Machine-learning estimates, not calculations

P42/mnm MoO2(100) on Fm-3m Ca(100) was studied in estimated r2SCAN+rVV10, where its work of separation equals 2.73 J/m².

Within estimated r2SCAN+rVV10, a VB$_{2}$(10$\bar{1}$2)/V$_{3}$Ge(100) stack is found to have a work of separation of 4.28 J/m².

Within estimated r2SCAN+rVV10, a TaO$_{2}$(101)/YZn(110) stack is found to have a work of separation of 2.12 J/m².

Within estimated r2SCAN+rVV10, a Nb$_{5}$Si$_{3}$(101)/RbLuO$_{2}$(0001) stack (remark: this method failed a lab check: work of separation) is found to have a work of separation of 0.46 J/m².

Within estimated r2SCAN+rVV10, a V$_{3}$Ge(110)/Co$_{2}$MnGe(100) stack is found to have a work of separation of 5.52 J/m².

Within estimated r2SCAN+rVV10, Pm-3m ZrRu(110) on Fm-3m Mg2Si(110) (remark: this method failed a lab check: work of separation) is found to have a work of separation of 2.98 J/m².

Within estimated r2SCAN+rVV10, an AuSn(0001)/Rb$_{2}$S(111) stack (remark: this method failed a lab check: work of separation) is found to have a work of separation of 0.8 J/m².

Within estimated r2SCAN+rVV10, a Sr$_{3}$SnO(100)/FeSe$_{2}$(010) stack (remark: this method failed a lab check: work of separation) is found to have a work of separation of 1.8 J/m².

P4/mcc TaTe4(110) on Pnma Ca3SiO(100) was studied in estimated r2SCAN+rVV10 (remark: this method failed a lab check: work of separation), where its work of separation equals 1.46 J/m².

Within estimated r2SCAN+rVV10, Tl(0001) on top of CaWO$_{4}$(112) (scheelite structure) (remark: this method failed a lab check: a work of adhesion's change between two substrates) is found to have a work of separation of 0.44 J/m².

Within estimated r2SCAN+rVV10, an AgCuS(110)/AlP(100) stack is found to have a work of separation of 1.82 J/m².

Within estimated r2SCAN+rVV10, I4/mcm Zr2Ni(110) on I4/mmm WSi2(110) is found to have a work of separation of 4.09 J/m².